Estimates, from a fitted model

# ML-estimated thermal conductivity [W m⁻¹ K⁻¹]; ML-estimated bulk modulus B [GPa]; ML-estimated temperature of fusion [kelvins]; ML-estimated maximum zone-centre phonon frequency [cm^-1]
As1 Nd1 O1 S2 = 1.73 60 1165 591
Ag1 H18 Se5 Si6 Yb1 = 1.68 16.1 527 2269
Bi4 Pd3 Zr3 = 2.29 106 1490 219
Nd3Ge2BrO8 = 2.10 113 1900 828
Li1 P2 = 3.42 37.4 987 543
As1 Mn1 S3 = 2.80 32.0 928 410
Be3P2 = 19.6 98 1981 677
Fe1 Mg1 P1 = 6.6 100 1446 416
Cl5 Sn2 Tl1 = 0.51 20.9 537 244
Nb1 Ni1 Sn1 = 6.7 147 1543 250
Cu1 I1 O2 = 2.79 40.1 895 696
Ag2CaSnTe4 = 0.480 30.7 1013 199
Fe1 O3 Pm1 = 5.8 181 2055 642
Rh2 Sc1 = 22.0 180 1933 287
BaGeSb2 = 1.91 37.7 1024 224
BaFeGe4O10 = 2.37 87 1495 914